{"formula": "CaCo2Si", "sg": "R-3m", "xc": "ML-r²SCAN", "energy of the lowest non-ferromagnetic order relative to the ferromagnetic state [meV per magnetic atom]": -5}
{"formula": "Y4MnTeS6", "sg": "C2/c", "case": "at 300 K", "xc": "ML-r²SCAN", "percentage contribution of tunneling to thermal conductivity": 28.5}